# Machine-learning estimates for materials that may not exist

ML-r2SCAN+rVV10 gives neutral Vac_Ge in monoclinic C6H8CdCl2Ge2 (#11) (at the Ge-rich extreme) a defect formation energy of 2.04 eV.

ML-r²SCAN gives a (10-17)-oriented rhombohedral BiCdIn2O6 surface (#146) a surface energy of 0.79 J m-2.

ML-r²SCAN predicts that hexagonal N3U2W (#189) has a formation enthalpy of -1.26 eV/atom.

ML-r2SCAN+rVV10 predicts that neutral Vac_Ag in tetragonal AgGa3S2Sb2 (#115) (at the Ag-rich extreme) has a defect formation energy of 0.27 eV.

ML-r2SCAN+rVV10 gives monoclinic PtSe3 (#11) (remark: without LO-TO splitting) a highest optical phonon frequency at Γ of 259 cm⁻¹.

ML-r²SCAN gives cubic AcF2H (#215) an electron effective mass of 0.89 m₀.

ML-r²SCAN predicts that Si at infinite dilution in cubic Co (#225) has a solution enthalpy referenced to the pure solute element of -1.11 eV.

ML-r2SCAN+rVV10 predicts that monoclinic AmBeI4 (#11) has a formation enthalpy of -1.11 eV/atom.

ML-r2SCAN with HSE06 band edges predicts that O_As in hexagonal AsBMg3O3 (#194) (remark: further charges may be stable) has a trap level E_t − E_v (-1/0) of 2.67 eV.

ML-HSE predicts that tetragonal Bi7MoSb24Se48 (#88) has an estimated band gap of 0.88 eV.

ML-r2SCAN on a learned potential's paths gives interstitial Al diffusion in cubic Al16Fe7Hf6 (#225) (path: the easiest) an E_mig of 1.73 eV.

ML-r2SCAN with HSE06's shift gives a-HfSiAlON (17.9 at.% Hf, 10.2 at.% Si, 7 at.% Al, 61 at.% O and 3.9 at.% N) (remark: a learned potential made the glass; this method failed a lab check) an estimated Tauc band gap of 5.14 eV.

ML-r2SCAN with HSE06's shift predicts that amorphous tungsten magnesium oxide (W0.89Mg0.11O2.78) (remark: a learned potential made the glass; this method failed a lab check) has an estimated Tauc band gap of 4.05 eV.

ML-r2SCAN+rVV10 predicts that the (01-15) surface of Ti4RhIr2 (R-3m) has a surface energy of 2.49 J m-2.

ML-r2SCAN+U gives neutral Vac_Na in triclinic Na4O10Pb5 (#2) (at the Na-rich extreme) a defect formation energy of 3.98 eV.

ML-r²SCAN gives Nb4Fe15 (P63/m) a formation enthalpy of 0.02 eV/atom.